Calculated results with some random noise added

Task: estimate the approximate HSE06 result for the V_O–Ca_Al center in α-Al2O3 (remark: at or just beyond a band edge in HSE06).
Answer: transition level above valence band (-1/-2) 7.81 eV

Task: estimate the approximate HSE06 result for the O_i–S_O center in monoclinic Ga2O3 (remark: S_O–O_i(+4) can rearrange into a lower defect; S_O–O_i(+4) may not be converged; the host may rearrange around S_O–O_i(+4); S_O(+4) may not be converged; the host may rearrange around S_O(+4)).
Answer: binding energy (positive if they attract) (Fermi level at the host's own trapped hole's level) -0.04 eV

Q: What does approximate HSE06 give for the Mg_Al–B_Al center in aluminum nitride (AlN)?
A: The transition level above valence band (0/-1) is 1.72 eV.

Q: What does approximate HSE06 give for C on O's site next to Mg on Hf's site in HfO2 (Pca21)?
A: The transition level above valence band (+1/-1) is 3.9 eV.

Q: What does approximate HSE06 give for the O_i–Ge_Si center in alpha-quartz SiO2 (P3_221)?
A: The binding energy (positive if they attract) (Fermi level at the valence band's top) is 0.46 eV.

Q: What does approximate HSE06 give for N on C's site next to interstitial H in 3C-SiC (F-43m)?
A: The binding energy (positive if they attract) (N_C(+1) + H_i(+1) → N_C–H_i(+2)) is 0 eV.

Task: estimate the approximate HSE06 result for C on O's site next to Hf on Zr's site in monoclinic ZrO2 (P21/c).
Answer: transition level below conduction band (+4/+3) 2.89 eV

Task: estimate the approximate HSE06 result for the H_i–Sn_Si center in Si.
Answer: binding energy (positive if they attract) (Fermi level at mid-gap) 0.01 eV

Task: estimate the approximate HSE06 result for the Be_i–P_N center in gallium nitride (GaN).
Answer: binding energy (positive if they attract) (P_N(0) + Be_i(+2) → P_N–Be_i(+2)) 0.32 eV

Task: estimate the approximate HSE06 result for the H_i–As_Ge center in rutile GeO2.
Answer: binding energy (positive if they attract) (As_Ge(+1) + H_i(+1) → As_Ge–H_i(+2)) -0.44 eV

Q: What does approximate HSE06 give for the Si_Y–Ge_Y center in cubic Y2O3 (remark: the host may rearrange around Ge_Y–Si_Y(+4))?
A: The transition level above valence band (+4/+3) is 0.53 eV.

Q: What does approximate HSE06 give for Pd migration by the interstitial mechanism in InP (F-43m) (zinc-blende, charge 0)?
A: The migration barrier (in all three dimensions) is 0.05 eV.